Estimates for ideal, clean interfaces

HfS3 (001) [P21/m]/Cu2SiS3 (010) [Cc] interface / ML-estimated r2SCAN+rVV10 / work of separation: 0.29 J m-2
NbP (103) [I41md]/ZrSi2 (021) [Cmcm] interface / ML-estimated r2SCAN+rVV10 / work of separation: 2.16 J m-2
P42/nmc Nb4O5(201) on F-43m BeS(111)B / ML-estimated r2SCAN+rVV10 (remark: this method failed a lab check: work of separation) / work of separation: 1.84 J m-2
HoHg (100) [Pm-3m]/Sb2AsS2 (20-1) [C2/m] interface / ML-estimated r2SCAN+rVV10 (remark: this method failed a lab check: work of separation) / work of separation: 2.65 J m-2